Surrogate-model predictions

According to ML-predicted r2SCAN+rVV10, the tetragonal TiH2(101)/rhombohedral GaF3(01-12) interface (remark: this method failed a lab check: work of separation) has a work per unit area to separate the interface into two free surfaces of 0.86 J/m^2.